- amorphous Se$_{0.47}$Ta$_{0.38}$P$_{0.15}$: ML-r2SCAN with HSE06's shift (remark: a learned potential made the glass; this method failed a lab check) predicted optical gap E$_{opt}$ from Tauc extrapolation 2.10 eV
- amorphous Mo51Nb49 oxide: ML-r2SCAN with HSE06's shift (remark: a learned potential made the glass; this method failed a lab check) predicted optical gap E$_{opt}$ from Tauc extrapolation 3.94 eV
- La$_{0.7}$Ga$_{0.21}$Ge$_{0.09}$ glass: ML-r2SCAN with HSE06's shift (remark: a learned potential made the glass; this method failed a lab check) predicted optical gap E$_{opt}$ from Tauc extrapolation 2.09 eV
- amorphous Ta$_{0.82}$Bi$_{0.18}$O$_{2.32}$: ML-r2SCAN with HSE06's shift (remark: a learned potential made the glass; this method failed a lab check) predicted optical gap E$_{opt}$ from Tauc extrapolation 4.42 eV
- amorphous Fe66La34 oxide: ML-r2SCAN with HSE06's shift (remark: a learned potential made the glass; this method failed a lab check) predicted optical gap E$_{opt}$ from Tauc extrapolation 4.17 eV
- amorphous Si45Ba39Fe16 oxynitride with 42% N: ML-r2SCAN with HSE06's shift (remark: a learned potential made the glass; this method failed a lab check) predicted optical gap E$_{opt}$ from Tauc extrapolation 3.51 eV
- amorphous Te$_{0.45}$As$_{0.38}$Ge$_{0.09}$Sb$_{0.08}$: ML-r2SCAN with HSE06's shift (remark: a learned potential made the glass; this method failed a lab check) predicted optical gap E$_{opt}$ from Tauc extrapolation 0.67 eV
- amorphous Sb19Hf7S49Se25: ML-r2SCAN with HSE06's shift (remark: a learned potential made the glass; this method failed a lab check) predicted optical gap E$_{opt}$ from Tauc extrapolation 1.53 eV